# Approximate values from a learned model for materials that may not exist

[ML-r2SCAN with HSE06 band edges] cadmium selenide (000-1)/dinickel boride interface (remark: this method failed a lab check): electron barrier = 0.15 eV
[ML-DFT-r2SCAN] GaTa2ScY4N3 (P4/mmm): plasma frequency = 3.29 eV
[ML-DFT-HSE06] SiCo2(10-10) slab (P3221), from the bulk band edges: ionization potential = 5.32 eV
[ML-r2SCAN+D4] TaO (tantalum monoxide) (P63/m), neutral missing oxygen atom, O-rich: formation energy = 5.28 eV
[ML-DFT-r2SCAN] Ti with Zr in solid solution (700 K): free energy of segregation to grain boundaries = -0.16 eV
[ML-r2SCAN+rVV10] ML platinum disulfide supported on ruthenium(10-11): unrelaxed work of separation = 2.52 J/m²
[ML-DFT-HSE06] C12H19Cl3O2(001) slab (P21), from the bulk band edges: ionization potential = 6.41 eV
[ML-DFT-HSE06] Mn3ZnO7 (R-3): estimated band gap = 3.33 eV
[ML-r2SCAN+D4] Hf3S2(20-23) slab (P63/mmc): work function = 3.77 eV
[ML-DFT-r2SCAN] In3Rh(041) slab (Cmcm): work function = 4.17 eV
[ML-DFT-r2SCAN] Na3Nb4O12 (R3), neutral O vacancy, O-rich: formation energy = -0.35 eV
[ML-r2SCAN+rVV10] Ba2YCu5S6 (C2/m), Cu and S on each other's sites, charge: 0: energy to exchange two nearby atoms = 3.66 eV
[ML-r2SCAN with HSE06 band edges] MgCd3S4 (I-42m), interstitial S (remark: further charges may be stable): transition level above valence band (+1/0) = 0.62 eV
[an ML model of a dielectric-dependent hybrid with spin–orbit coupling] interface of SrHf0.5Ti0.5O3 with Ba0.5Sr0.5GeO3 on KNbO3(001) (remark: this method failed a lab check): electron barrier from the first layer into the second = -2.76 eV
[ML-DFT-r2SCAN] Pd8Ni5Fe2Al2 (C2221): plasma frequency = 4.23 eV
[ML-DFT-HSE06] amorphous Si0.63In0.21Ta0.16O1.98 (remark: a learned potential made the glass): estimated gap with tail states = 5.00 eV